## CsCuMnSe2 [R-3]
ML-r2SCAN results
electron effective mass m*: 0.80 m₀

## ThTl4Po4 [C2/m, No. 12]
ML-r²SCAN+rVV10 results
electron effective mass m*: 0.58 m₀

## TlBiBr6 [Pmn21]
ML-HSE06 with spin-orbit coupling where it matters results
electron effective mass m*: 0.85 m₀

## Ca3P2F [C2/c]
ML-r²SCAN+rVV10 results
electron effective mass m*: 1.26 m₀

## Mg7Ca3O10 [Cmmm, No. 65]
ML-HSE06 with spin-orbit coupling where it matters, over all directions results
electron effective mass m*: 0.43 m₀

## Sr7ZrN6 [P2, No. 3]
ML-r2SCAN results
electron effective mass m*: 0.37 m₀

## K2CeCu2PS7 [C2/m, No. 12]
ML-r²SCAN+rVV10 results
electron effective mass m*: 12.2 m₀

## FrHf2OsI3Br9 [P2, No. 3]
ML-r²SCAN+rVV10 results
electron effective mass m*: 13.4 m₀

## K2Pt(NO2)4Cl2 [P21/c, No. 14]
ML-r2SCAN results
electron effective mass m*: 4.7 m₀

## La3LuO6 [C2/m, No. 12]
ML-r2SCAN results
electron effective mass m*: 0.84 m₀

## RbNaMgCl4 [P21/m]
ML-r²SCAN+rVV10 results
electron effective mass m*: 0.43 m₀

## Ra2Sb2Te2HS2F [P4/nmm, No. 129]
ML-r2SCAN results
electron effective mass m*: 0.158 m₀

## Mg2MnTe2PdO12 [C222, No. 21]
ML-r²SCAN+U results
electron effective mass m*: 3.3 m₀

## BaCaNiF7 [P3]
ML-r2SCAN results
electron effective mass m*: 25.3 m₀

## TlScFe2Cl8 [Pnna, No. 52]
ML-r²SCAN+U+rVV10 results
electron effective mass m*: 20.0 m₀

## SrMnWO6 [P-31c, No. 163]
ML-r²SCAN+U results
electron effective mass m*: 5.0 m₀

## Cu2Mo2Pb3O9F2 [P21, No. 4]
ML-r2SCAN results
electron effective mass m*: 3.0 m₀

## Na5Fe3As2O12 [P21/c, No. 14]
ML-r²SCAN+U results
electron effective mass m*: 7.2 m₀

## TiIrZnGa [F-43m, No. 216]
ML-r²SCAN+rVV10 results
electron effective mass m*: 1.39 m₀

## Tl2ErBSe4 [I-4, No. 82]
ML-HSE06 with spin-orbit coupling where it matters, over all directions results
electron effective mass m*: 0.65 m₀

## Tl2SrO2 [R-3m, No. 166]
ML-r²SCAN+rVV10 results
electron effective mass m*: 0.40 m₀

## Rb3Sc2CeSe6 [Cmm2, No. 35]
ML-r²SCAN+rVV10 results
electron effective mass m*: 1.36 m₀

## FrCs3KH5 [P-1, No. 2]
ML-r²SCAN+rVV10 results
electron effective mass m*: 0.55 m₀

## ZnAl2Se3S [P1, No. 1]
ML-r2SCAN results
electron effective mass m*: 0.255 m₀